Calculated results with some random noise added

compound & system & theory & pair binding energy (positive means attraction) for ($\mathrm{N_{Se}}$–$\mathrm{Vac_{W}}$)$^{2-}$ from $\mathrm{N_{Se}}^{1-}$ + $\mathrm{Vac_{W}}^{1-}$ [eV] \\
\hline
2H-tungsten(IV) selenide & W vacancy defect adjacent to N replacing Se & approximate hybrid DFT (HSE06) & -0.37 \\